Surrogate-model predictions for real and hypothetical materials:

Ba8Fe3CuBi4 (space group I4/mcm) was studied in ML-r2SCAN+rVV10, where its bulk modulus equals 28 GPa. amorphous P8As4Ge6S82 was studied in ML-r2SCAN+rVV10 (remark: a learned potential made the glass), where its Young's modulus equals 11 GPa. amorphous Ir39Zr35Y20Hf6 oxynitride with 39% N was studied in ML-r2SCAN+rVV10 (remark: a learned potential made the glass), where its density equals 7.5 g/cm³. Within ML-r²SCAN, Li3Bi on an a-Al2O3 substrate (remark: a learned potential made the glass) is found to have a unrelaxed work of separation of 1.9 J/m². Cu2P3 (space group P43212) was studied in ML-r²SCAN, where its bulk modulus equals 100 GPa. Within ML-r²SCAN, neutral Vac_O in Cd7YMnNb15O48 (space group P1, No. 1) (O-rich) is found to have a defect formation energy of 2.8 eV. AgInSi2Sb4 (space group I-42m, No. 121) was studied in ML-r2SCAN+rVV10, where its predicted band gap equals 0.0 eV. Within ML-r²SCAN, Ti3Al on an a-HfSiO4 substrate (remark: a learned potential made the glass; this method failed a lab check) is found to have an effective work function of 3.9 eV. Within an ML model of a dielectric-dependent hybrid+SOC, BaTixGe1−xO3 (x = 0.5)/KTaO3, (001) orientation, at the in-plane lattice constant of BaSnO3 (remark: this method failed a lab check) is found to have an electron barrier from the first layer into the second of -0.4 eV. Within ML-r2SCAN+rVV10 with HSE06 band edges, Nb_Hf in Hf2TiS6 (space group C2/m, No. 12) (remark: further charges may be stable) is found to have a transition level above valence band (+1/0) of 0.8 eV. a-P12.4Nb10.9Zr6.2O70.5 was studied in ML-r2SCAN+rVV10 (remark: a learned potential made the glass), where its density equals 3.7 g/cm³. A (10-2) slab of La6Rh3Pd (space group P21/m, No. 11) was studied in an ML model of the study of adsorption in HSE06+D4 (starting from r2SCAN's structures), where its adsorption energy of N by HSE06+D4 equals -1.8 eV. Mn2TlAs2 (space group I-43m) was studied in ML-r²SCAN, where its bulk modulus equals 40 GPa. Within ML-r2SCAN with HSE06 band edges, Mg_In in tetragonal indium sulfide (remark: further charges may be stable) is found to have a transition level above valence band (0/-1) of 0.5 eV. cubic SrF2(111) grown on rhombohedral NaInS2(10-14) was studied in ML-r2SCAN+rVV10 (remark: this method failed a lab check), where its work of separation equals 0.5 J/m². Within ML-r²SCAN, Ca6Mg2Ir (space group Fm-3m, No. 225) is found to have a predicted band gap of 0.0 eV.